Machine-learning estimates, not calculations

At the ML-r²SCAN+rVV10 level, barium hexafluorotitanate (11$\bar{2}$0) with a RbO(013) overlayer shows a work of separation of 0.29 J m⁻². According to ML-r²SCAN+rVV10, LiC(101) with a trigonal lanthanum oxide (0001) overlayer has a work of separation of 0.61 J m⁻². At the ML-r²SCAN+rVV10 level, dysprosium dihydride (111) with a BaAg$_{2}$(011) overlayer shows a work of separation of 1.06 J m⁻². According to ML-r²SCAN+rVV10, trinickel diselenide (10$\bar{1}$1) with a PtCoO$_{2}$(01$\bar{1}$2) overlayer has a work of separation of 1.55 J m⁻². According to ML-r²SCAN+rVV10, P-6m2 TaN(10-10) on P63mc KSnAs(10-10) (remark: this method failed a lab check: work of separation) has a work of separation of 1 J m⁻². At the ML-r²SCAN+rVV10 level, nickel(111) bonded to niobium monoboride (010) (remark: this method has passed no lab check, and failed one on pairs that react) shows a work of separation of 4.66 J m⁻². According to ML-r²SCAN+rVV10, iridium(111) with a ruthenium(0001) overlayer has a work of separation of 6.3 J m⁻². According to ML-r²SCAN+rVV10, bismuth oxyiodide (001) with a Co$_{2}$Al$_{9}$(001) overlayer (remark: this method failed a lab check: work of separation) has a work of separation of 0.41 J m⁻². According to ML-r²SCAN+rVV10, cubic VH2(110) on orthorhombic Ag2BaSnSe4(001) (remark: this method failed a lab check: work of separation) has a work of separation of 1.17 J m⁻². According to ML-r²SCAN+rVV10, gallium(010) bonded to zirconium disilicide (001) (remark: this method has passed no lab check, and failed one on pairs that react) has a work of separation of 1.97 J m⁻². At the ML-r²SCAN+rVV10 level, La$_{10}$Si$_{8}$O$_{3}$(10$\bar{1}$0) with a platinum silicide (100) overlayer shows a work of separation of 2.62 J m⁻². According to ML-r²SCAN+rVV10, barium magnesium niobate (11$\bar{2}$0) with a Mo$_{5}$Ge$_{3}$(110) overlayer (remark: this method failed a lab check: work of separation) has a work of separation of 1.31 J m⁻². At the ML-r²SCAN+rVV10 level, P2/c ScTaO4(110) on R-3c Ga2O3(01-12) shows a work of separation of 1.36 J m⁻². At the ML-r²SCAN+rVV10 level, HgCdTe$_{2}$(112) [zincblende (110)] with a hexagonal niobium nitride (10$\bar{1}$0) overlayer (remark: this method failed a lab check: work of separation) shows a work of separation of 0.31 J m⁻². At the ML-r²SCAN+rVV10 level, zinc silicon nitride (010) with a Ta$_{5}$B$_{6}$(010) overlayer (remark: this method failed a lab check: work of separation) shows a work of separation of 2.67 J m⁻². According to ML-r²SCAN+rVV10, P213 PdGa(100) on Fm-3m Rb2TeCl6(110) (remark: this method failed a lab check: work of separation) has a work of separation of 0.33 J m⁻². According to ML-r²SCAN+rVV10, Im-3m Cr(110) on Fd-3m MgAl2O4(110) (remark: this method failed a lab check: work of separation) has a work of separation of 1.85 J m⁻². At the ML-r²SCAN+rVV10 level, trimolybdenum silicide (100) with a nickel antimonide (10$\bar{1}$0) overlayer shows a work of separation of 2.9 J m⁻². According to ML-r²SCAN+rVV10, BaMg$_{2}$P$_{2}$(10$\bar{1}$1) with a Pd$_{7}$Se$_{4}$(010) overlayer (remark: this method failed a lab check: work of separation) has a work of separation of 1.73 J m⁻². According to ML-r²SCAN+rVV10, pentamolybdenum trisilicide (101) with a NbIr$_{3}$(111) overlayer has a work of separation of 4.96 J m⁻². At the ML-r²SCAN+rVV10 level, BaZrN$_{2}$(001) with a platinum diphosphide (100) overlayer shows a work of separation of 1.08 J m⁻². According to ML-r²SCAN+rVV10, scandium(0001) bonded to hafnium silicate (100) (remark: this method failed a lab check: a work of adhesion's change between two substrates) has a work of separation of 1.84 J m⁻². According to ML-r²SCAN+rVV10, strontium orthovanadate (0001) with a dinickel silicide (001) overlayer (remark: this method failed a lab check: work of separation) has a work of separation of 1.2 J m⁻². At the ML-r²SCAN+rVV10 level, hexagonal boron nitride (0001) with a PtSb(10$\bar{1}$1) overlayer (remark: this method failed a lab check: work of separation) shows a work of separation of 0.39 J m⁻².